# Learned estimates of DFT results for materials that may not exist (not first-principles results)

crystal & space group & theory & static dielectric constant \\
\hline
SrHBr & #129 & ML-r2SCAN & 8.6 \\
CoNa₄O₄ & #2 & ML-r²SCAN+U+rVV10 & 7.4 \\
V₂Cu₂O₇ & #15 & ML-r²SCAN+U and HSE06 & 8.5 \\
Cs2Pb3ZrF12 & R-3m & ML-r²SCAN and HSE06 & 17.5 \\